Estimated by a model fitted to DFT

crystal	space group	system	method	remark	result
rutile tin dioxide	P42/mnm	S_O-Cu_i	ML-hybrid DFT (HSE06)	shallow levels aren't counted	transition level ε(+6/+8) measured down from the CBM 2.69 eV
Cu2O	Pn-3m	Si on Cu's site next to interstitial Fe	ML-predicted hybrid DFT (HSE06)	shallow levels aren't counted	transition level ε(+1/+2) measured down from the CBM 1.86 eV
sinoite (disilicon dinitride oxide)	-	Be_Si-C_N	ML-estimated hybrid DFT (HSE06)	shallow levels aren't counted	transition level ε(0/+1) measured down from the CBM 5.57 eV
monoclinic zirconia	P21/c	Sn_Zr-Sr_Zr	surrogate hybrid DFT (HSE06)	shallow levels aren't counted	transition level ε(-4/-2) measured down from the CBM 0.64 eV
monoclinic hafnium oxide	P21/c	Fe_Hf-Sn_Hf	ML-predicted hybrid DFT (HSE06)	shallow levels aren't counted	transition level ε(-4/-2) measured down from the CBM 0.82 eV
2H-WSe2	P63/mmc	Si on W's site next to a vacancy of Se	ML-hybrid DFT (HSE06)	shallow levels aren't counted	transition level ε(-2/-1) measured down from the CBM 0.54 eV
zincblende indium phosphide	-	P_In-Zr_In	estimated hybrid DFT (HSE06)	shallow levels aren't counted	transition level ε(+1/+3) measured down from the CBM 0.73 eV
2H-tungsten disulfide	-	K_i-S_i	estimated hybrid DFT (HSE06)	shallow levels aren't counted	transition level ε(0/+1) measured down from the CBM 0.57 eV
bixbyite indium oxide	-	Ba_In-Zr_In	ML-estimated hybrid DFT (HSE06)	shallow levels aren't counted	transition level ε(0/+1) measured down from the CBM 2.09 eV
4H-SiC	P63mc	vacancy of Si next to interstitial Cr	ML-estimated hybrid DFT (HSE06)	shallow levels aren't counted	transition level ε(-1/0) measured down from the CBM 1.26 eV
β-Si3N4	P63/m	Ga on N's site next to Ti on Si's site	surrogate hybrid DFT (HSE06)	shallow levels aren't counted	transition level ε(-1/0) measured down from the CBM 2.2 eV
c-boron nitride	-	F_N-Sc_B	ML-predicted hybrid DFT (HSE06)	shallow levels aren't counted	transition level ε(-1/0) measured down from the CBM 0.68 eV
carbon (C)	Fd-3m	Sr_C-Zn_C	ML-predicted hybrid DFT (HSE06)	shallow levels aren't counted	transition level ε(-1/0) measured down from the CBM 2.41 eV